Estimates, from a fitted model

# ML-estimated forbidden gap [eV]; ML-estimated formation enthalpy [eV per atom]; ML-estimated static dielectric constant; ML-estimated bulk modulus B [GPa]; ML-estimated electronic dielectric constant
KYbP2S6 | 1.87 -1.1 10 26.6 4.91
FeLa4Sb2Se2S8 | 0.98 -1.6 23 56 7.8
Sr0.4Ba0.6Ag2SnSe4 | 1.34 -0.8 14 36.0 7.3
EuAg2S4Si | 2.27 -1.0 11 51 5.9
Nb2MgBaO7 | 3.71 -3.1 40 104 4.28
Rb2IrBr6 | 1.49 -1.2 6.8 14.5 4.39
In2Sr3P4 | 1.36 -1.0 15 51 8.5
PtMg2CeO6 | 2.25 -2.5 15 153 5.1
CoTe0.96Se0.04O4 | 2.52 -1.2 11 144 4.10
CrSrCu3N3 (#148) | 0.84 -0.36 16 109 9.4
Cs2Ho2Fe2SeS5 | 1.32 -1.6 11 36.0 5.0
Ti4Zn3BaO12 | 3.17 -2.9 130 161 5.2
Hg3Cs3I3ClO13 | 3.55 -0.8 9 24.3 3.32
Ge2Sb2S0.7Te3.3Se | 0.67 -0.22 90 39.6 26.6
In2.085Te0.3S2.7 (Fd-3m) | 1.85 -0.70 17 53 6.7
Ga5Zn4KTe12 | 1.64 -0.55 11 28.2 7.8
PrLaS3 | 2.18 -2.4 21 76 7.0
P0.15As1.85O3 | 4.08 -1.4 9 21.2 3.57
Sn0.8Ge0.2Bi2Se4 | 0.42 -0.37 190 41.8 22.6
ScYS3 (#36) | 2.20 -2.3 20 74 6.7
BiGaDy4S9 | 2.01 -1.7 22 70 7.2
FeS2O3 | 2.64 -1.2 7.8 43.5 3.81
CeO0.3F0.7BiS2 | 0.75 -2.0 49 71 10.4
NaSbO0.2S1.8 | 1.87 -0.79 22 24.1 6.3
AgYEuS3 | 2.06 -1.9 14 58 6.3
GaCsBr4 (#62) | 4.62 -1.5 5.6 10.0 2.87
Cs0.2In0.8Br | 2.49 -1.0 25 13.5 5.3
AgTlZrS3 | 1.48 -1.0 40 43.2 8.4
Bi2InTe4F | 0.46 -0.58 90 37.9 19.9
RbBa2V5O15 | 2.73 -2.6 11 44.7 3.60
Cu3NbS3.93Se0.07 | 2.57 -0.71 6.2 43.1 5.6
Na3Sb0.1Ta0.9S4 | 2.79 -1.3 11 25.2 4.35